Machine-learning estimates, not calculations

According to ML-estimated HSE06, the Lu_Hf-Na_Hf complex in monoclinic HfO2 (remark: shallow levels aren't counted) has a -2/-4 thermodynamic level (from VBM) of 2.02 eV.
According to ML-HSE06, La occupying one Zr site and a single Si atom replacing Zr on neighbouring sites in Hf0.5Zr0.5O2 in hafnia's polar orthorhombic form, with Hf and Zr in alternate (001) planes has a binding energy (positive if they attract) (between neutral defects) of 0.94 eV.
At the ML-r2SCAN level, interstitial niobium diffusion in YF3 in Pnma (orthorhombic, charge +2) shows a migration enthalpy of 1.67 eV.
At the ML-r2SCAN level, mobile interstitial Co carrying total charge +2 in θ-Al2O3 shows an energy barrier for diffusion (excluding formation) of 0.47 eV.
According to ML-HSE06, the +1 state of diffusing Ti interstitials in MgO (rock-salt) has a migration barrier of 0.9 eV.
At the surrogate HSE06 level, Ge on the Al site next to interstitial H in rhombohedral LaAlO3 (remark: shallow levels aren't counted) shows a transition level above valence band (+2/0) of 4.04 eV.
At the surrogate HSE06 level, a vacant Ca site beside C replacing a F atom in fluorite CaF2 (remark: shallow levels aren't counted) shows a E(+3/+1) − E_VBM of 3.66 eV.
According to surrogate HSE06, Ag on Ga's site next to Be on Ga's site in hexagonal GaN has a binding energy associated with Ag_Ga(+1) + Be_Ga(0) → Ag_Ga–Be_Ga(+1) of 0.72 eV.
At the surrogate HSE06 level, the Mo_Ga-Cu_i pair in β-Ga2O3 in C2/m (remark: shallow levels aren't counted) shows a ε(+1/-1) − E_V of 4.07 eV.
According to ML-estimated HSE06, Li substituting for Si and C occupying one N site side by side in β-Si3N4 (remark: shallow levels aren't counted) has a -1/-2 level relative to the VBM of 2.24 eV.
According to ML-predicted HSE06, Cl on C's site next to interstitial K in 4H-SiC has a binding energy evaluated at the valence band's top of -1.27 eV.
At the ML-HSE06 level, palladium migration by the interstitial mechanism in YOF in R-3m (rhombohedral, charge +2) shows an activation energy for migration of 1.48 eV.
According to ML-estimated HSE06, interstitial Te carrying total charge -2 in bixbyite Y2O3 has a long-range migration barrier of 1.64 eV.
According to surrogate HSE06, Ni substituting for Ga adjacent to one Li atom in an interstitial position in zinc-blende GaAs in F-43m has a binding energy with pair and constituents neutral of 1.55 eV.
At the ML-HSE06 level, a single K interstitial and the C_i defect on neighbouring sites in silicon shows a defect-pair binding energy for C_i(0) + K_i(+1) → C_i–K_i(+1) of 0.73 eV.
At the ML-estimated HSE06 level, one Cl atom in place of a host As atom in the first coordination shell of the Li interstitial in cubic BAs shows a binding energy at E_F = mid-gap of 0.09 eV.